Estimated by a model fitted to DFT

ML-predicted r²SCAN+rVV10 run on Hf3Si2(110) deposited on V6Si5(010) finished: work of separation = 4.44 J/m²
ML-predicted r²SCAN+rVV10 run on P-3m1 SiTe2(10-10) on Fm-3m Al(110) finished: work of separation = 0.89 J/m²
ML-predicted r²SCAN+rVV10 run on Zr2Ni(101) deposited on VP(10-10) finished: work of separation = 3.9 J/m²
ML-predicted r²SCAN+rVV10 run on CuInS2(110) deposited on CuAlSe2(110) finished: work of separation = 1.31 J/m²
ML-predicted r²SCAN+rVV10 run on Au(100) deposited on BiInO3(100) (remark: this method failed a lab check: work of separation) finished: work of separation = 0.95 J/m²
ML-predicted r²SCAN+rVV10 run on PdS2(001) deposited on GaAs(110) finished: work of separation = 0.28 J/m²
ML-predicted r²SCAN+rVV10 run on CrO2(101) deposited on PtIn2(111) finished: work of separation = 1.36 J/m²
ML-predicted r²SCAN+rVV10 run on CaMg2N2(10-11) deposited on MgAl2C2(10-11) finished: work of separation = 2.75 J/m²